All values below are estimates from a machine-learned model of what the named method would give, not calculations or measurements. Some random noise has been added.

The neutral-pair binding energy (positive when the pair is more stable than its separate neutral parts) obtained with surrogate HSE06 for Zn at a site normally held by Ga paired with Se substituting for P at nearest-neighbour distance in zinc-blende GaP is 2.3 eV.
Note on a vacancy on the Zr sublattice with the Mo_Si substitutional defect as its nearest neighbour in ZrSiO4 (I41/amd): neutral-pair binding energy with surrogate HSE06 is 4.5 eV.
At the surrogate HSE06 level, the binding energy for Cr on the Mo sublattice in the first coordination shell of Mn occupying one Mo site in monolayer MoSe2 (remark: all defects neutral) is 0.95 eV.
Applied to 4H-SiC with a single N atom replacing C sitting right next to Ag at an interstitial site, surrogate HSE06 gives the binding energy (separated minus paired, all defects neutral) as 1.7 eV.
Here the pair stabilization energy (energy saved by combining two neutral defects into a neutral complex) for a pair of adjacent defects in zinc-blende ZnS comprising Nb occupying one Zn site and Se occupying one S site is given by surrogate HSE06 as 0.7 eV.
Surrogate HSE06 defect-defect binding energy for an interstitial Cl atom directly beside an interstitial B atom in zinc-blende ZnS (remark: all defects neutral): 3.75 eV.
The surrogate HSE06 number for the pairwise binding energy of a defect pair in monolayer MoSe2 with the S_Se substitutional defect next to an extra F atom on the monolayer (remark: all defects neutral) is 0.6 eV.
Based on surrogate HSE06, the pairwise binding energy for Y on the Si sublattice adjacent to one Se atom in place of a host C atom in 4H-SiC (remark: all defects neutral) is estimated at 3.01 eV.
Next is an extra Hf atom between lattice sites in the first coordination shell of the P-on-O substitution in Al2O3 (C2/m), where surrogate HSE06 puts the binding energy (separated minus paired, all defects neutral) at 5.2 eV.
Our surrogate HSE06 estimate of the pair binding energy (energy of the isolated neutral defects minus that of the neutral pair) for Cd at a site normally held by Al next to C on the As sublattice in zinc-blende AlAs is 0.5 eV.
According to surrogate HSE06, the defect-pair binding energy for the first-neighbour pair formed by the O monovacancy and a single Cl interstitial in tetragonal SrTiO3 (remark: all defects neutral) equals 6.6 eV.
Note on a defect pair in θ-Al2O3 with an interstitial Ru atom next to the H_i defect: binding energy (neutral pair relative to its separate neutral parts, positive if bound) with surrogate HSE06 is 1.6 eV.
This section concerns the nearest-neighbour pair of a single Sc interstitial and Br on the C sublattice in SiC (P63mc), whose binding energy (drop in energy from two distant neutral defects to one neutral pair) in surrogate HSE06 is about -0.06 eV.
